Machine-learning estimates, not calculations

{"compound": "cubic LaZn(110) on top of orthorhombic Nb₂C(011)", "method": "ML-r²SCAN+rVV10", "ideal work of separation [J/m^2]": 2.45}
{"compound": "monoclinic HfZrO₄(001) [ferroelectric hafnia (100)] on top of tetragonal Ba₂HfS₄(001)", "method": "ML-r²SCAN+rVV10", "ideal work of separation [J/m^2]": 0.98}
{"compound": "Mn5Si3-type Y₅Si₃(101̄0) on top of hcp Er(101̄1)", "method": "ML-r²SCAN+rVV10", "ideal work of separation [J/m^2]": 2.48}
{"compound": "Be(0001)/CeO₂(110) (fluorite type)", "method": "ML-r²SCAN+rVV10", "remark": "this method failed a lab check: a work of adhesion's change between two substrates", "ideal work of separation [J/m^2]": 1.24}
{"compound": "P63/mcm Zr5Al3C(0001) on P63/mmc Ru(0001)", "method": "ML-r²SCAN+rVV10", "ideal work of separation [J/m^2]": 4.5}
{"compound": "Pm-3m MgPd(110) on Pm-3m TiTc(111)", "method": "ML-r²SCAN+rVV10", "ideal work of separation [J/m^2]": 2.94}
{"compound": "ilmenite-type CaSnO₃(0001) on top of rhombohedral NaScO₂(0001)", "method": "ML-r²SCAN+rVV10", "ideal work of separation [J/m^2]": 1.93}
{"compound": "monoclinic CoGe(110) on top of tetragonal CuAl₂(110)", "method": "ML-r²SCAN+rVV10", "ideal work of separation [J/m^2]": 3.31}
{"compound": "hexagonal LiPd(0001) on top of monoclinic As₂Se₃(010)", "method": "ML-r²SCAN+rVV10", "remark": "this method failed a lab check: work of separation", "ideal work of separation [J/m^2]": 1.82}
{"compound": "P63/mcm Ta5N6(0001) on Pm-3m VIr3(100)", "method": "ML-r²SCAN+rVV10", "ideal work of separation [J/m^2]": 3.42}
{"compound": "orthorhombic NiSi(001) on top of orthorhombic Pd₂B(101)", "method": "ML-r²SCAN+rVV10", "ideal work of separation [J/m^2]": 2.97}
{"compound": "orthorhombic FeAl₆(001) on top of tetragonal Cr₅B₃(112)", "method": "ML-r²SCAN+rVV10", "ideal work of separation [J/m^2]": 4.35}
{"compound": "P4/mmm CuAu(110) on Pm-3n Nb3Te(100)", "method": "ML-r²SCAN+rVV10", "ideal work of separation [J/m^2]": 3}
{"compound": "Cmc21 WP2(010) on Fm-3m Pd(110)", "method": "ML-r²SCAN+rVV10", "ideal work of separation [J/m^2]": 3.38}
{"compound": "cubic Th₃P₄(110) on top of cubic CdS(110)", "method": "ML-r²SCAN+rVV10", "ideal work of separation [J/m^2]": 1.05}
{"compound": "I-42d CuInS2(101) on Cmcm KCuO2(110)", "method": "ML-r²SCAN+rVV10", "ideal work of separation [J/m^2]": 0.69}
{"compound": "tetragonal BaSrTi₂O₆(110) [perovskite (100)] on top of orthorhombic Rb₂Se₃(010)", "method": "ML-r²SCAN+rVV10", "ideal work of separation [J/m^2]": 0.75}
{"compound": "Pm-3m TbMg(110) on R-3m TlBiTe2(10-14)", "method": "ML-r²SCAN+rVV10", "remark": "this method failed a lab check: work of separation", "ideal work of separation [J/m^2]": 1.74}
{"compound": "orthorhombic YBO₃(100) on top of half-Heusler HoNiSb(110)", "method": "ML-r²SCAN+rVV10", "ideal work of separation [J/m^2]": 1.68}
{"compound": "Nb(110)/Mg-terminated MgB₂(0001) (aluminium diboride type)", "method": "ML-r²SCAN+rVV10", "remark": "this method has passed no lab check, and failed one on pairs that react", "ideal work of separation [J/m^2]": 2.86}
{"compound": "I4/mmm WSi2(101) on P-3m1 MgO2H2(0001)", "method": "ML-r²SCAN+rVV10", "remark": "this method failed a lab check: work of separation", "ideal work of separation [J/m^2]": 0.46}
{"compound": "hexagonal Tm(101̄0) on top of rock-salt KH(100)", "method": "ML-r²SCAN+rVV10", "remark": "this method failed a lab check: work of separation", "ideal work of separation [J/m^2]": 0.69}
{"compound": "hexagonal K₃Bi(101̄1) on top of trigonal PtS₂(0001)", "method": "ML-r²SCAN+rVV10", "ideal work of separation [J/m^2]": 0.6}
{"compound": "fcc Rh(111) on top of orthorhombic Pd₃B(001)", "method": "ML-r²SCAN+rVV10", "ideal work of separation [J/m^2]": 3.75}